Q: What does ML-HSE06 + spin-orbit coupling give for In₀.₁₈₇₅Al₀.₆₈₇₅Ga₀.₁₂₅N/Al₀.₄₃₇₅Ga₀.₅₆₂₅N, strained to GaN (10−10) (remark: this method failed a lab check)?
A: The hole barrier from the first layer into the second is -0.05 eV.

Task: estimate the ML-HSE06 + spin-orbit coupling result for In₀.₁₂₅Al₀.₃₇₅Ga₀.₅N/In₀.₁₈₇₅Al₀.₃₇₅Ga₀.₄₃₇₅N, strained to Al₀.₀₆₂₅Ga₀.₉₃₇₅N (10−10) (remark: this method failed a lab check).
Answer: hole barrier from the first layer into the second -0.06 eV

Q: What does ML-HSE06 + spin-orbit coupling give for Al₀.₆₈₇₅Ga₀.₃₁₂₅As₀.₃₇₅P₀.₆₂₅/In₀.₆₈₇₅Ga₀.₃₁₂₅P, strained to GaAs (001) (remark: this method failed a lab check)?
A: The hole barrier from the first layer into the second is -0.16 eV.

Task: estimate the ML-HSE06 + spin-orbit coupling result for In0.25Ga0.75Sb/In0.0625Al0.4375Ga0.5Sb on InAs0.3125P0.6875(110) (remark: this method failed a lab check).
Answer: hole barrier from the first layer into the second 0.26 eV

Q: What does ML-HSE06 + spin-orbit coupling give for In₀.₃₁₂₅Ga₀.₆₈₇₅As₀.₅P₀.₅/Zn₀.₇₅Cd₀.₂₅S₀.₆₂₅Se₀.₃₇₅, strained to GaAs (001) (remark: this method failed a lab check)?
A: The hole barrier from the first layer into the second is 0.99 eV.

Task: estimate the ML-HSE06 + spin-orbit coupling result for GaAs/In0.375Al0.625As on ZnTe(110) (remark: this method failed a lab check).
Answer: hole barrier from the first layer into the second 0.40 eV

Q: What does ML-HSE06 + spin-orbit coupling give for Zn0.9375Mg0.0625Se/In0.5Ga0.5As0.75P0.25 on InP(001) (remark: this method failed a lab check)?
A: The hole barrier from the first layer into the second is -0.72 eV.

Task: estimate the ML-HSE06 + spin-orbit coupling result for ZnSe₀.₆₈₇₅Te₀.₃₁₂₅/Al₀.₅Ga₀.₅As₀.₆₈₇₅Sb₀.₃₁₂₅, strained to GaAs (001) (remark: this method failed a lab check).
Answer: hole barrier from the first layer into the second -0.64 eV

Task: estimate the ML-HSE06 + spin-orbit coupling result for Ge/InP, strained to InP (001) (remark: this method failed a lab check).
Answer: hole barrier from the first layer into the second 1.05 eV

Task: estimate the ML-HSE06 + spin-orbit coupling result for Cd₀.₁₂₅Mg₀.₈₇₅S₀.₉₃₇₅Se₀.₀₆₂₅/In₀.₅Ga₀.₅As₀.₁₈₇₅P₀.₈₁₂₅, strained to In₀.₅Al₀.₅As (001) (remark: this method failed a lab check).
Answer: hole barrier from the first layer into the second -1.79 eV

Task: estimate the ML-HSE06 + spin-orbit coupling result for AlAs/In0.0625Al0.8125Ga0.125As0.625Sb0.375 on AlAs(001) (remark: this method failed a lab check).
Answer: hole barrier from the first layer into the second -0.82 eV

Q: What does ML-HSE06 + spin-orbit coupling give for AlAs₀.₂₅Sb₀.₇₅/GaAs, strained to GaAs (110) (remark: this method failed a lab check)?
A: The hole barrier from the first layer into the second is 0.55 eV.

Task: estimate the ML-HSE06 + spin-orbit coupling result for GaAs₀.₁₂₅P₀.₆₂₅Sb₀.₂₅/Al₀.₁₈₇₅Ga₀.₈₁₂₅P₀.₅Sb₀.₅, strained to GaAs (001) (remark: this method failed a lab check).
Answer: hole barrier from the first layer into the second -0.22 eV

Task: estimate the ML-HSE06 + spin-orbit coupling result for ZnS₀.₆₈₇₅Te₀.₃₁₂₅/AlAs₀.₆₈₇₅P₀.₃₁₂₅, strained to GaAs (001) (remark: this method failed a lab check).
Answer: hole barrier from the first layer into the second 0.02 eV

Q: What does ML-HSE06 + spin-orbit coupling give for In₀.₃₁₂₅Al₀.₆₈₇₅As/In₀.₁₈₇₅Ga₀.₈₁₂₅As, strained to InAs (110) (remark: this method failed a lab check)?
A: The hole barrier from the first layer into the second is -0.36 eV.

Task: estimate the ML-HSE06 + spin-orbit coupling result for Si0.1875Ge0.78125Sn0.03125/In0.6875Ga0.3125As on GaAs(001) (remark: this method failed a lab check).
Answer: hole barrier from the first layer into the second 0.21 eV

Task: estimate the ML-HSE06 + spin-orbit coupling result for GaP0.3125Sb0.6875/Zn0.875Cd0.125S0.75Te0.25 on Zn0.75Cd0.25Se(001) (remark: this method failed a lab check).
Answer: hole barrier from the first layer into the second 1.29 eV

Q: What does ML-HSE06 + spin-orbit coupling give for Si0.84375Ge0.0625Sn0.09375/Ge on Zn0.6875Cd0.3125Se(001) (remark: this method failed a lab check)?
A: The hole barrier from the first layer into the second is -0.41 eV.

Task: estimate the ML-HSE06 + spin-orbit coupling result for In₀.₉₃₇₅Ga₀.₀₆₂₅As/In₀.₅Ga₀.₅As₀.₉₃₇₅P₀.₀₆₂₅, strained to GaSb (001) (remark: this method failed a lab check).
Answer: hole barrier from the first layer into the second -0.14 eV

Q: What does ML-HSE06 + spin-orbit coupling give for GaP0.5Sb0.5/In0.3125Ga0.6875As on GaAs(001) (remark: this method failed a lab check)?
A: The hole barrier from the first layer into the second is 0.26 eV.

Q: What does ML-HSE06 + spin-orbit coupling give for Si0.125Ge0.875/AlAs on Al0.9375Ga0.0625As(001) (remark: this method failed a lab check)?
A: The hole barrier from the first layer into the second is 1.16 eV.

Task: estimate the ML-HSE06 + spin-orbit coupling result for GaAs₀.₃₁₂₅Sb₀.₆₈₇₅/AlAs₀.₁₂₅Sb₀.₈₇₅, strained to InP (001) (remark: this method failed a lab check).
Answer: hole barrier from the first layer into the second 0.28 eV

Q: What does ML-HSE06 + spin-orbit coupling give for In₀.₅Al₀.₅As/Al₀.₈₁₂₅Ga₀.₁₈₇₅As, strained to GaAs (001) (remark: this method failed a lab check)?
A: The hole barrier from the first layer into the second is 0.34 eV.

Q: What does ML-HSE06 + spin-orbit coupling give for In₀.₅₆₂₅Ga₀.₄₃₇₅As₀.₈₇₅Sb₀.₁₂₅/AlP₀.₃₇₅Sb₀.₆₂₅, strained to InP (110) (remark: this method failed a lab check)?
A: The hole barrier from the first layer into the second is 0.21 eV.

Task: estimate the ML-HSE06 + spin-orbit coupling result for In₀.₆₈₇₅Al₀.₃₁₂₅P/InP₀.₆₈₇₅Sb₀.₃₁₂₅, strained to GaAs (001) (remark: this method failed a lab check).
Answer: hole barrier from the first layer into the second -1.11 eV

Task: estimate the ML-HSE06 + spin-orbit coupling result for In0.625Ga0.375P/Zn0.3125Cd0.6875S0.9375Se0.0625 on GaAs(110) (remark: this method failed a lab check).
Answer: hole barrier from the first layer into the second 0.93 eV

Task: estimate the ML-HSE06 + spin-orbit coupling result for GaSb/Zn₀.₁₈₇₅Cd₀.₈₁₂₅Se₀.₇₅Te₀.₂₅, strained to InP₀.₅Sb₀.₅ (001) (remark: this method failed a lab check).
Answer: hole barrier from the first layer into the second 1.12 eV

Task: estimate the ML-HSE06 + spin-orbit coupling result for In₀.₃₇₅Al₀.₆₂₅P/Al₀.₉₃₇₅Ga₀.₀₆₂₅As₀.₅Sb₀.₅, strained to InP (001) (remark: this method failed a lab check).
Answer: hole barrier from the first layer into the second -0.57 eV

Q: What does ML-HSE06 + spin-orbit coupling give for CdTe/Hg₀.₃₇₅Cd₀.₆₂₅S₀.₂₅Te₀.₇₅, strained to CdTe (001) (remark: this method failed a lab check)?
A: The hole barrier from the first layer into the second is -0.12 eV.

Q: What does ML-HSE06 + spin-orbit coupling give for In₀.₄₃₇₅Al₀.₅₆₂₅As₀.₃₇₅P₀.₆₂₅/Ge, strained to Si₀.₇₅Ge₀.₂₅ (001) (remark: this method failed a lab check)?
A: The hole barrier from the first layer into the second is -1.10 eV.

Q: What does ML-HSE06 + spin-orbit coupling give for InSb/Hg0.0625Cd0.9375Se on InP(001) (remark: this method failed a lab check)?
A: The hole barrier from the first layer into the second is 1.77 eV.

Q: What does ML-HSE06 + spin-orbit coupling give for Hg₀.₃₁₂₅Zn₀.₆₈₇₅S₀.₃₁₂₅Se₀.₆₈₇₅/GaAs₀.₂₅P₀.₆₂₅Sb₀.₁₂₅, strained to GaAs (110) (remark: this method failed a lab check)?
A: The hole barrier from the first layer into the second is -0.64 eV.